Surrogate-model predictions

| Compound | Space group | Case | Method | Remark | Result |
|---|---|---|---|---|---|
| alpha-Al2O3 | - | nearest-neighbor pair of Zr at an Al site and Re replacing an Al atom | ML-estimated HSE06 | shallow levels aren't counted | energy of the -1/-2 transition above the valence band top 7.25 eV |
| zinc-blende InP | - | nitrogen on the phosphorus site beside lithium in place of one indium atom | ML-predicted HSE06 | - | binding energy (positive if they attract) (between neutral defects) 0.42 eV |
| anatase TiO2 | - | Fe occupying one Ti site and substitutional Ag on the Ti site side by side | surrogate HSE06 | shallow levels aren't counted | -2/-3 level, VBM-referenced 1.87 eV |
| α-quartz SiO2 | - | B_Si-Ca_Si complex | surrogate HSE06 | - | defect-pair binding energy for B_Si(0) + Ca_Si(0) → B_Si–Ca_Si(0) 2.48 eV |
| polar orthorhombic HfO2 | - | complex of a Mn_Hf substitution and a Na atom occupying a Hf site | surrogate HSE06 | - | defect-pair binding energy for Mn_Hf(-3) + Na_Hf(-3) → Mn_Hf–Na_Hf(-6) -1.31 eV |
| rhombohedral LaAlO3 | - | Se_O-Ti_Al pair | estimated HSE06 | - | binding energy (positive if they attract) (Se_O(0) + Ti_Al(0) → Se_O–Ti_Al(0)) 0.18 eV |
| wurtzite GaN | - | C_Ga substitutional defect and Ga occupying one N site side by side | ML-HSE06 | - | binding energy (Fermi level at the conduction band's bottom) 3.76 eV |
| ZnO | P63mc | Se migration by the interstitial mechanism, wurtzite, charge 0 | surrogate r2SCAN | - | diffusion barrier 0.82 eV |
| Cu2O | Pn-3m | migration of interstitial Al, cuprite, charge +1 | estimated r2SCAN | - | migration energy 0.83 eV |
| m-ZrO2 | - | first-neighbour pair formed by the N interstitial and the Te-on-O substitution | ML-predicted HSE06 | - | binding energy (positive if they attract) (Te_O(+6) + N_i(+2) → Te_O–N_i(+8)) -1.21 eV |
| zinc-blende GaAs | - | substitutional N on the As site and the P-on-Ga substitution side by side | ML-predicted HSE06 | - | binding energy for all-neutral constituents 0.82 eV |
| La2O3 | P-3m1 | As migration by the vacancy mechanism, hexagonal, on O's site, paired with a vacancy of O, charge +1 | ML-predicted r2SCAN | - | energy barrier for diffusion (excluding formation) 1.97 eV |
| cubic diamond (C) | - | complex of an As_C substitution and interstitial Cl | ML-predicted HSE06 | - | energy released by the reaction As_C(0) + Cl_i(-1) → As_C–Cl_i(-1) 1.72 eV |
| rutile GeO2 | - | interstitial Pt atoms in the +2 charge state | ML-HSE06 | - | long-range migration barrier 1.25 eV |
| rutile SnO2 | P42/mnm | Mo_Sn-Cl_i complex | surrogate HSE06 | shallow levels aren't counted | ε(+3/+2) − E_V 1.56 eV |
| diamond cubic Si | Fd-3m | As_Si-Ge_Si complex | ML-HSE06 | - | complex binding energy, As_Si(+1) + Ge_Si(0) → As_Si–Ge_Si(+1) -0.01 eV |
| wurtzite AlN | - | Ga on Al's site next to interstitial H | ML-estimated HSE06 | - | pair binding energy at total charge +1 0.16 eV |
| zinc-blende ZnTe | - | Si_int [+2] | ML-predicted HSE06 | - | diffusion barrier 0.79 eV |
| GaP | F-43m | La migration by the vacancy mechanism, zinc-blende, on Ga's site, paired with a vacancy of Ga, charge -3 | ML-predicted r2SCAN | - | migration barrier 2.43 eV |
| 4H-SiC | P63mc | interstitial Fe atom in the first coordination shell of the Sb_C substitutional defect | ML-HSE06 | - | E_B (neutral) 0.25 eV |
| 2H-WS2 | P63/mmc | complex of lanthanum substituting for tungsten and a Si_W substitution | ML-estimated HSE06 | - | complex binding energy for total charge 0 1.22 eV |
| zinc-blende SiGe | F-43m | interstitial Be next to interstitial Ni, an ordered alloy | estimated HSE06 | - | charge-neutral pair binding energy 0.41 eV |
| HfZrO4 | Pc | nearest-neighbour pair of La substituting for Hf and the Ge_Hf substitutional defect, an ordered alloy | surrogate HSE06 | - | E_B (neutral) 0.67 eV |
| In0.5Ga0.5As, with In and Ga in alternate (001) planes (the real alloy is mostly random) | - | nearest-neighbor pair of carbon in place of one indium atom and carbon replacing a gallium atom | surrogate HSE06 | - | charge-conserving binding energy for C_Ga(+1) + C_In(+1) + 2 e⁻ → C_Ga–C_In(0) 0.17 eV |
| 2H-MoS2 | - | single W atom replacing Mo adjacent to the Re_Mo substitutional defect | ML-predicted HSE06 | - | binding energy (attraction positive) for Re_Mo(+1) + W_Mo(0) → Re_Mo–W_Mo(+1) -0.19 eV |
| crystalline InGaZnO4, with Ga and Zn ordered in rows | - | nearest-neighbor pair of a Zn vacancy and Ti substituting for Ga | ML-HSE06 | shallow levels aren't counted | transition level above valence band (+1/-1) 0.81 eV |
| HfSiO4 | I41/amd | Sr in interstitial configuration in the +2 charge state, zircon-type | surrogate r2SCAN | - | migration barrier 0.78 eV |
| β-Ga2O3 | C2/m | Se on O's site next to Zn on Ga's site | ML-estimated HSE06 | - | neutral-state association energy 1.07 eV |
| BeO | P63mc | Au in interstitial configuration carrying total charge -1, wurtzite | surrogate r2SCAN | - | activation energy for migration 0.95 eV |
| diamond-cubic Ge | - | Sn_Ge-Zn_Ge pair | surrogate HSE06 | - | energy gain upon Sn_Ge(0) + Zn_Ge(-2) → Sn_Ge–Zn_Ge(-2) -0.08 eV |
| zinc-blende ZnSe | - | -2 state of the Ag_Zn-V_Zn pair | ML-r2SCAN | - | migration barrier 1.3 eV |
| zinc-blende AlAs | F-43m | Re-on-Al substitution as a nearest neighbour of Sr substituting for Al | estimated HSE06 | - | complex binding energy with E_F at the valence band's top 0.01 eV |